Neural-network predictions for materials that may not exist (not simulated directly):

With an ML model of a calculation of effective masses (r2SCAN on HSE06's structure, without spin-orbit coupling), we obtain for orthorhombic K$_3$Sc(BO$_3$)$_2$ in Pnnm a mean hole mass of 2.25 mₑ.